# ML estimates for known or invented materials

ML-r²SCAN predicts that the neutral Cu vacancy (V_Cu) in Ca2CuIr3Ge4 (P-4m2, No. 115) (Cu-rich) has a formation energy of 0.74 eV.
ML-r²SCAN gives a neutral S vacancy in Y3ZnSnS7 (P63) (S-rich) a formation energy of 1.53 eV.
ML-r²SCAN+rVV10 gives the neutral Ag vacancy (Vac_Ag) in VAg9As2S12 (Cc, No. 9) (Ag-rich) a formation energy of 0.75 eV.
ML-r²SCAN gives the neutral Mg vacancy (V_Mg) in BaMg2ZnRh2 (P3m1, No. 156) (Mg-rich) a formation energy of 1.93 eV.
ML-r²SCAN gives a neutral Rh vacancy in CaRhCu4 (F-43m) (Rh-rich) a formation energy of 0.57 eV.
ML-r²SCAN predicts that the neutral P vacancy (V_P) in ScAlP2 (I-42d, No. 122) (P-rich) has a formation energy of 3.40 eV.
ML-r²SCAN predicts that the neutral Cu vacancy (V_Cu) in NdCu2Pt2 (I4/mmm, No. 139) (Cu-rich) has a formation energy of 0.61 eV.
ML-r²SCAN predicts that the neutral Au vacancy (V_Au) in Cu2Au7Al2 (C2/m, No. 12) (Au-rich) has a formation energy of 0.48 eV.
ML-r²SCAN gives a neutral S vacancy in PtNiS2 (Cmcm) (S-rich) a formation energy of 2.97 eV.
ML-r²SCAN+U gives the neutral O vacancy (V_O) in SrFe4O7 (P63/m, No. 176) (O-rich) a formation energy of 3.90 eV.
ML-r²SCAN gives the neutral Sb vacancy (V_Sb) in La3Zr3Sb4 (C2, No. 5) (Sb-rich) a formation energy of 4.05 eV.
ML-r²SCAN predicts that the neutral Cr vacancy (V_Cr) in TiCr3C4 (Pm-3m, No. 221) (Cr-rich) has a formation energy of 2.92 eV.